Calculated results with some random noise added

Compound & Symmetry & Case & Method & Remark & Result \\
\hline
monoclinic hafnium zirconate (HfZrO$_{4}$) & Pc, #7 & lanthanum incorporated on the zirconium sublattice complexed with tungsten incorporated on the hafnium sublattice, an ordered alloy & approximate HSE06 & - & pair binding energy (La$_{Zr}$ (q = -1) + W$_{Hf}$ (q = +2) -> (La$_{Zr}$-W$_{Hf}$) (q = +1), > 0 is attractive) 0.31 eV \\
cubic diindium trioxide & - & interstitial fluorine atom complexed with an interstitial hydrogen atom & approximate HSE06 & F_i(+1) can rearrange into a lower defect; F_i can rearrange into a lower defect & pair binding energy (Fermi level at the host's own trapped hole's level, > 0 is attractive) 0.42 eV \\
diamond cubic Si & Fd-3m & Al on Si's site next to Pt on Si's site & approximate HSE06 & - & pair binding energy (Al$_{Si}$ (q = -1) + Pt$_{Si}$ (q = +1) -> (Al$_{Si}$-Pt$_{Si}$) (q = 0), > 0 is attractive) 1.49 eV \\
α-quartz SiO2 & P3221 & Ga on Si's site next to Hf on Si's site & approximate HSE06 & Ga_Si–Hf_Si(0) has rearranged away from the named sites & pair binding energy (Ga$_{Si}$ (q = 0) + Hf$_{Si}$ (q = 0) -> (Ga$_{Si}$-Hf$_{Si}$) (q = 0), > 0 is attractive) 0.45 eV \\
monoclinic hafnium(IV) oxide & P2$_{1}$/c, #14 & niobium incorporated on the hafnium sublattice complexed with an oxygen vacancy & approximate HSE06 & - & pair binding energy (Nb$_{Hf}$ (q = -1) + V$_{O}$ (q = -2) -> (Nb$_{Hf}$-V$_{O}$) (q = -3), > 0 is attractive) 0.64 eV \\
rhombohedral perovskite lanthanum aluminium oxide & - & hafnium incorporated on the aluminum sublattice complexed with magnesium incorporated on the aluminum sublattice & approximate HSE06 & - & pair binding energy (Hf$_{Al}$ (q = +1) + Mg$_{Al}$ (q = -1) -> (Hf$_{Al}$-Mg$_{Al}$) (q = 0), > 0 is attractive) -0.07 eV \\
β-Si3N4 & P63/m & C on Si's site next to interstitial H & approximate HSE06 & - & pair binding energy (C$_{Si}$ (q = 0) + H$_{i}$ (q = +1) -> (C$_{Si}$-H$_{i}$) (q = +1), > 0 is attractive) 0.74 eV \\
beta-gallium sesquioxide & - & magnesium incorporated on the gallium sublattice complexed with nitrogen incorporated on the oxygen sublattice & approximate HSE06 & - & pair binding energy (Mg$_{Ga}$ (q = -1) + N$_{O}$ (q = +1) -> (Mg$_{Ga}$-N$_{O}$) (q = 0), > 0 is attractive) 0.18 eV \\
argutite (germanium(IV) oxide) & - & germanium–oxygen divacancy & approximate HSE06 & v_Ge–v_O can rearrange into a lower defect; v_Ge(-4) may not be converged; v_Ge can rearrange into a lower defect & pair binding energy (V$_{Ge}$ (q = -4) + V$_{O}$ (q = +2) -> (V$_{Ge}$-V$_{O}$) (q = -2), > 0 is attractive) 4.61 eV \\
A-lanthanum sesquioxide & - & lanthanum vacancy complexed with an interstitial hydrogen atom & approximate HSE06 & the host may rearrange around v_La–H_i(0); the host may rearrange around v_La(0) & pair binding energy (neutral defects, > 0 is attractive) 5.43 eV \\
rutile titanium(IV) oxide & - & magnesium incorporated on the titanium sublattice complexed with an oxygen vacancy & approximate HSE06 & sensitive to the host's soft mode & pair binding energy (Mg$_{Ti}$ (q = -2) + V$_{O}$ (q = +2) -> (Mg$_{Ti}$-V$_{O}$) (q = 0), > 0 is attractive) 0.12 eV \\
h-BN & P63/mmc & B on N's site next to a vacancy of N & approximate HSE06 & - & pair binding energy (neutral defects, > 0 is attractive) 1.76 eV \\
diamond-cubic germanium & - & substitutional arsenic complexed with substitutional bismuth & approximate HSE06 & - & pair binding energy (As$_{Ge}$ (q = +1) + Bi$_{Ge}$ (q = +1) -> (As$_{Ge}$-Bi$_{Ge}$) (q = +2), > 0 is attractive) -0.53 eV \\
wurtzite aluminium nitride & - & gallium incorporated on the aluminum sublattice complexed with an interstitial hydrogen atom & approximate HSE06 & - & pair binding energy (neutral defects, > 0 is attractive) 0.16 eV \\
zinc-blende cadmium(II) telluride & F$\bar{4}$3m, #216 & gallium incorporated on the cadmium sublattice complexed with phosphorus incorporated on the tellurium sublattice & approximate HSE06 & - & pair binding energy (neutral defects, > 0 is attractive) 2.39 eV \\
ZB gallium monoarsenide & - & gallium-on-arsenic antisite complexed with silicon incorporated on the arsenic sublattice & approximate HSE06 & - & pair binding energy (Fermi level in the middle of the gap, > 0 is attractive) 0.34 eV \\